Machine-learning estimates, not calculations

Formula, Method, Remark, Result
Pn-3m SiC2N4(100) on R-3m Ba2PCl(10-14), ML-r2SCAN+rVV10, -, work of separation per unit area 0.9 J/m2
orthorhombic CoB(001) deposited on face-centered cubic Ni(100), ML-r2SCAN+rVV10, -, work of separation per unit area 4.5 J/m2
α-MoGe2(100) deposited on fluorite ThO2(111), ML-r2SCAN+rVV10, this method failed a lab check: work of separation, work of separation per unit area 0.7 J/m2
monoclinic Pt3Si(11-1) deposited on cubic SrPd2(111), ML-r2SCAN+rVV10, -, work of separation per unit area 2.8 J/m2
cubic Nb3Pt(110) deposited on pyrochlore Gd2Sn2O7(110), ML-r2SCAN+rVV10, this method failed a lab check: work of separation, work of separation per unit area 2.6 J/m2
cubic ScS(100) deposited on hexagonal Zr5Si3(10-10), ML-r2SCAN+rVV10, -, work of separation per unit area 1.9 J/m2
cubic GeTe(111) deposited on cubic HfO2(111), ML-r2SCAN+rVV10, -, work of separation per unit area 0.5 J/m2
cubic SrTiO3(100) deposited on orthorhombic SrBi2Ta2O9(100), ML-r2SCAN+rVV10, -, work of separation per unit area 1.9 J/m2
hexagonal Nb2GaC(0001) deposited on cubic ZnSe(110), ML-r2SCAN+rVV10, this method failed a lab check: work of separation, work of separation per unit area 2.6 J/m2
Pm-3m Ni3Ge(100) on F-43m GaAs(100), ML-r2SCAN+rVV10, this method failed a lab check: work of separation, work of separation per unit area 3.6 J/m2
Pt(001) on a TaN-terminated tungsten carbide-structured TaN(10−11) substrate, ML-r2SCAN+rVV10, "this method has passed no lab check, and failed one on pairs that react", interface separation energy 4.1 J/m2
P63/mmc Mo2GaC(10-12) on I-4 BAsO4(100), ML-r2SCAN+rVV10, this method failed a lab check: work of separation, work of separation per unit area 1.3 J/m2
Cu(111) on ZnO(11−20) (wurtzite structure), ML-r2SCAN+rVV10, this method failed a lab check: a work of adhesion's change between two substrates, interface separation energy 1.4 J/m2
P4/mmm FePt(101) on P63/mcm Sc5Si3(10-10), ML-r2SCAN+rVV10, -, work of separation per unit area 3.9 J/m2
I4/mmm Pt2Si(101) on Fm-3m CaO(100), ML-r2SCAN+rVV10, this method failed a lab check: work of separation, work of separation per unit area 1.1 J/m2
cubic SrHg(110) deposited on orthorhombic RuSb2(010), ML-r2SCAN+rVV10, this method failed a lab check: work of separation, work of separation per unit area 1.5 J/m2